Neural-network predictions for materials that may not exist.

Task: estimate the ML-DFT-r2SCAN result for a WIn₈Al₂La₄O₂₄(110) slab (#115) (from the bulk band edges).
Answer: valence band maximum below the vacuum level 6.0 eV

Q: What does ML-DFT-HSE06 give for a HgZnCO₃F₂(101̄0) slab (#176) (from the bulk band edges)?
A: The valence band maximum below the vacuum level is 8.9 eV.

Q: What does ML-DFT-HSE06 give for an Ag₂Sc₂Te₂SeS(101̄4) slab (#166) (from the bulk band edges)?
A: The valence band maximum below the vacuum level is 5.1 eV.

Q: What does ML-DFT-HSE06 give for a CoMn₂F₆(101̄0) slab (#162) (from the bulk band edges)?
A: The valence band maximum below the vacuum level is 6.8 eV.

Task: estimate the ML-r2SCAN+rVV10 result for an ordered Hg₀.₅Zn₀.₅Se(110) slab (#122) (from the bulk band edges).
Answer: valence band maximum below the vacuum level 5.7 eV

Q: What does ML-DFT-HSE06 give for the (001) surface of In3AlSb4 (I-42m) (from the bulk band edges)?
A: The valence band maximum below the vacuum level is 4.7 eV.

Task: estimate the ML-DFT-r2SCAN result for the (101) surface of Bi2NbO5F (Pca21) (from the bulk band edges).
Answer: valence band maximum below the vacuum level 6.4 eV

Q: What does ML-DFT-r2SCAN give for a Nb₂La₅O₁₂(112̄) slab (#12) (from the bulk band edges)?
A: The valence band maximum below the vacuum level is 3.2 eV.

Q: What does ML-DFT-r2SCAN give for an Al₃CuO₆(112̄0) slab (#146) (from the bulk band edges)?
A: The valence band maximum below the vacuum level is 7.9 eV.

Q: What does ML-DFT-HSE06 give for a Hf₂O₂SeS(100) slab (#99) (from the bulk band edges)?
A: The valence band maximum below the vacuum level is 5.8 eV.

Q: What does ML-r2SCAN+rVV10 give for a ScRbTe₂(101̄4) slab (#166) (from the bulk band edges)?
A: The valence band maximum below the vacuum level is 4.3 eV.

Q: What does ML-r2SCAN+U give for the (101) surface of CuReF6 (P-1) (from the bulk band edges)?
A: The valence band maximum below the vacuum level is 7.0 eV.

Q: What does ML-DFT-HSE06 give for a ZnMg₃K₄As₄(001) slab (#111) (from the bulk band edges)?
A: The valence band maximum below the vacuum level is 2.0 eV.

Q: What does ML-DFT-HSE06 give for the (101̄0) face of lead manganite (PbMnO₃) (#186) (from the bulk band edges)?
A: The valence band maximum below the vacuum level is 5.7 eV.

Task: estimate the ML-DFT-HSE06 result for a NaMnO₄(101̄) slab (#14) (from the bulk band edges).
Answer: valence band maximum below the vacuum level 8.9 eV

Task: estimate the ML-DFT-r2SCAN result for an AgLaBaS₃(011̄) slab (#1) (from the bulk band edges).
Answer: valence band maximum below the vacuum level 4.7 eV